Surrogate-model predictions

With ML-predicted r2SCAN+rVV10, we obtain for beryllium oxide (10-10) grown on beryllium aluminate (100) an ideal work of separation of 2.84 J/m².

Calculations on ScRh3 (111) grown on scandium trialuminide (100) with ML-predicted r2SCAN+rVV10 yield an ideal work of separation of 4.3 J/m².

With ML-predicted r2SCAN+rVV10, we obtain for titanium monosilicide (001) grown on CaZnF4 (112) (remark: this method failed a lab check: work of separation) an ideal work of separation of 1.39 J/m².

With ML-predicted r2SCAN+rVV10, we obtain for ditungsten carbide (101) grown on bismuth (0001) an ideal work of separation of 2.24 J/m².

With ML-predicted r2SCAN+rVV10, we obtain for platinum (100) grown on AlInP2 (112) [zincblende (110)] (remark: this method failed a lab check: work of separation) an ideal work of separation of 3.63 J/m².

Calculations on potassium tetrafluoroaluminate (102) grown on orthorhombic bismuth vanadate (001) with ML-predicted r2SCAN+rVV10 yield an ideal work of separation of 0.46 J/m².

Calculations on VRh3 (110) grown on cobalt disilicide (110) with ML-predicted r2SCAN+rVV10 yield an ideal work of separation of 4.92 J/m².

Calculations on Li(110) on CaF2(110) (fluorite structure) with ML-predicted r2SCAN+rVV10 (remark: this method failed a lab check: a work of adhesion's change between two substrates) yield an ideal work of separation of 0.78 J/m².

Calculations on thorium (100) grown on Pd3S (111) with ML-predicted r2SCAN+rVV10 yield an ideal work of separation of 4.25 J/m².

With ML-predicted r2SCAN+rVV10, we obtain for Co2FeAl (110) grown on zirconium tritelluride (001) an ideal work of separation of 1.59 J/m².

Calculations on Cmc21 HfGeTe4(010) on Fm-3m SrF2(110) with ML-predicted r2SCAN+rVV10 yield an ideal work of separation of 0.21 J/m².

With ML-predicted r2SCAN+rVV10, we obtain for gold (100) grown on barium iodide (101) (remark: this method failed a lab check: work of separation) an ideal work of separation of 0.67 J/m².

With ML-predicted r2SCAN+rVV10, we obtain for zirconium digermanide (010) grown on strontium sulfide (100) (remark: this method failed a lab check: work of separation) an ideal work of separation of 0.7 J/m².

With ML-predicted r2SCAN+rVV10, we obtain for hafnium disulfide (0001) grown on Sr2PdO3 (001) an ideal work of separation of 0.58 J/m².

With ML-predicted r2SCAN+rVV10, we obtain for nickel disilicide (111) grown on trigonal lanthanum oxide (0001) (remark: this method failed a lab check: work of separation) an ideal work of separation of 1.74 J/m².

With ML-predicted r2SCAN+rVV10, we obtain for Ru2Si (010) grown on niobium iron antimonide (110) (remark: this method failed a lab check: work of separation) an ideal work of separation of 3.96 J/m².